Machine-learning estimates, not calculations

compound	method	remark	result
LaCuO3(11-20) on top of CdP2(100)	surrogate r2SCAN+rVV10	this method failed a lab check: work of separation	work per unit area to separate the interface into two free surfaces 1.98 J/m²
Sr(111) on TaN-ended TaN(0001) (ε-TaN structure)	surrogate r2SCAN+rVV10	this method has passed no lab check, and failed one on pairs that react	reversible work per unit area to separate the interface into two free surfaces 2.84 J/m²
R-3 BiI3(0001) on R-3m KLaO2(0001)	surrogate r2SCAN+rVV10	-	work per unit area to separate the interface into two free surfaces 0.27 J/m²
P-4m2 AlInAs2(100) [zincblende (110)] on R-3m CuAlO2(01-12)	surrogate r2SCAN+rVV10	-	work per unit area to separate the interface into two free surfaces 1.06 J/m²
Pd(001) on Ti-ended Ti2GaC(0001) (211 MAX structure)	surrogate r2SCAN+rVV10	this method has passed no lab check, and failed one on pairs that react	reversible work per unit area to separate the interface into two free surfaces 5.74 J/m²
Hf(10-11) on top of Au(100)	surrogate r2SCAN+rVV10	-	work per unit area to separate the interface into two free surfaces 4.2 J/m²
LaMg3(100) on top of ScB2(0001)	surrogate r2SCAN+rVV10	-	work per unit area to separate the interface into two free surfaces 3.96 J/m²
In2Ge2O7(010) on top of BaMg2P2(0001)	surrogate r2SCAN+rVV10	-	work per unit area to separate the interface into two free surfaces 1.94 J/m²